Estimates, from a fitted model

Columns: ML-estimated θ_D [K]; ML-estimated thermal conductivity [W/(m K)]; ML-estimated mean atomic volume [Å³/atom]; ML-estimated highest phonon frequency [cm⁻¹]; ML-estimated thermal expansion coefficient [10⁻⁶/K]
BaCrAs2O7, 340 2.38 14.02 946 11
LaIr₄As₁₂ [Im3̄, #204], 320 4.70 18.69 294 8
Pr₀.₉Fe₃.₄Co₀.₆Ge₁₂, 370 4.84 16.22 301 14
Sn1.69Sb0.31Pd, 210 17.6 21.9 185 14
Pt₂W, 350 36.6 15.03 175 6.9
SmNiC₂, 490 14.8 12.67 1064 9
Ga₃ScS₆ [Cmc2₁, #36], 310 1.84 21.4 426 10
Sr4Sn5, 210 3.76 33.4 167 18